La4CrWSe12 in C2221 / ML-DFT-r2SCAN / mean lattice thermal conductivity with one isotope of each element at 300 K by the Boltzmann equation in r2SCAN: 0.81 W/(m K)
AlCuO2 in P2, at 300 K / ML-DFT-r2SCAN / isotopically pure lattice thermal conductivity: 22.9 W/(m K)
K2CdSn3S8 in R-3m / ML-DFT-r2SCAN / mean lattice thermal conductivity with one isotope of each element at 300 K by the Boltzmann equation in r2SCAN: 2.22 W/(m K)
Ba₃Ca₂Si₅BN₁₁ in P6₃/mmc, T = 300 K / ML-DFT-r2SCAN / isotopically pure lattice thermal conductivity: 5.0 W/(m K)
BeS in P63mc, temperature: 300 / ML-DFT-r2SCAN / mean lattice thermal conductivity with one isotope of each element at 300 K by the Boltzmann equation in r2SCAN: 145 W/(m K)
GeTePtPbOF6 in P21, at 300 K / ML-DFT-r2SCAN / isotopically pure lattice thermal conductivity: 0.72 W/(m K)
Li₃V₃CrCd₃F₂₃ in P2₁, T = 300 K / ML-r²SCAN+U / isotopically pure lattice thermal conductivity: 1.43 W/(m K)
zirconium difluoride (ZrF₂) in R3m / ML-r²SCAN+rVV10 / mean lattice thermal conductivity with one isotope of each element at 300 K by the Boltzmann equation in r2SCAN: 29.5 W/(m K)
Ba₄Cu₆At₃IO₈ in P1, T = 300 K / ML-DFT-r2SCAN / isotopically pure lattice thermal conductivity: 1.03 W/(m K)
ordered Na₀.₅Li₁.₅TiO₃ in C2/m, temperature: 300 / ML-DFT-r2SCAN / mean lattice thermal conductivity with one isotope of each element at 300 K by the Boltzmann equation in r2SCAN: 3.7 W/(m K)
Be2ZnS3 in Cmc21, at 300 K / ML-DFT-r2SCAN / isotopically pure lattice thermal conductivity: 25.2 W/(m K)
K₃MgUPbS₆ in P4/mmm / ML-DFT-r2SCAN / mean lattice thermal conductivity with one isotope of each element at 300 K by the Boltzmann equation in r2SCAN: 1.75 W/(m K)
SrTi4SnO10 in P3m1, at 300 K / ML-DFT-r2SCAN / isotopically pure lattice thermal conductivity: 2.04 W/(m K)
BaPdAlF6 in C2/c, at 300 K / ML-r²SCAN+U / isotopically pure lattice thermal conductivity: 1.22 W/(m K)
Mg₄PbSe₈ in Cm, T = 300 K / ML-DFT-r2SCAN / isotopically pure lattice thermal conductivity: 1.32 W/(m K)
AgAl3As2Te2 in P-4m2, at 300 K / ML-r²SCAN+rVV10 / isotopically pure lattice thermal conductivity: 2.87 W/(m K)
yttrium arsenate (YAsO₄) in I4₁/amd, T = 300 K / ML-DFT-r2SCAN / isotopically pure lattice thermal conductivity: 12.9 W/(m K)
NaTa₂PPdS₇ in I4/mcm, T = 300 K / ML-DFT-r2SCAN / isotopically pure lattice thermal conductivity: 1.81 W/(m K)
ordered BeCd₀.₅Zn₀.₅Po₂ in I-42m / ML-r²SCAN+rVV10 / mean lattice thermal conductivity with one isotope of each element at 300 K by the Boltzmann equation in r2SCAN: 6.5 W/(m K)
La₈O₈Te₃S in P4/mmm, T = 300 K / ML-DFT-r2SCAN / isotopically pure lattice thermal conductivity: 5.1 W/(m K)
GaHfF₇ in P2₁, T = 300 K / ML-DFT-r2SCAN / isotopically pure lattice thermal conductivity: 2.47 W/(m K)
MnGaTaO₆ in P4₂nm, T = 300 K / ML-r²SCAN+U / isotopically pure lattice thermal conductivity: 10.9 W/(m K)
BaSrLi₃US₆ in C2/m, T = 300 K / ML-r²SCAN+rVV10 / isotopically pure lattice thermal conductivity: 2.60 W/(m K)
CaZn(CO3)2 in R-3 / ML-DFT-r2SCAN / mean lattice thermal conductivity with one isotope of each element at 300 K by the Boltzmann equation in r2SCAN: 4.3 W/(m K)
CaGeTe₂ in Pm / ML-DFT-r2SCAN / mean lattice thermal conductivity with one isotope of each element at 300 K by the Boltzmann equation in r2SCAN: 3.18 W/(m K)
AlWO4 in Cmmm, at 300 K / ML-r²SCAN+U / isotopically pure lattice thermal conductivity: 26.3 W/(m K)
Ca₇Cd₄Sb₄Te₅ in P-3m1 / ML-r²SCAN+rVV10 / mean lattice thermal conductivity with one isotope of each element at 300 K by the Boltzmann equation in r2SCAN: 2.06 W/(m K)
lutetium scandate (LuScO₃) in P6₃cm, temperature: 300 / ML-DFT-r2SCAN / mean lattice thermal conductivity with one isotope of each element at 300 K by the Boltzmann equation in r2SCAN: 10.0 W/(m K)
SbNiO3 in R3, at 300 K / ML-r²SCAN+U / isotopically pure lattice thermal conductivity: 6.4 W/(m K)
TlCuSiTe₃ in P222₁, temperature: 300 / ML-r²SCAN+rVV10 / mean lattice thermal conductivity with one isotope of each element at 300 K by the Boltzmann equation in r2SCAN: 0.39 W/(m K)
Li₃(N₂H₄)(BH₄)₃ in P2₁ / ML-DFT-r2SCAN / mean lattice thermal conductivity with one isotope of each element at 300 K by the Boltzmann equation in r2SCAN: 1.23 W/(m K)
Sr2O(CN2) in R-3m, temperature: 300 / ML-DFT-r2SCAN / mean lattice thermal conductivity with one isotope of each element at 300 K by the Boltzmann equation in r2SCAN: 4.6 W/(m K)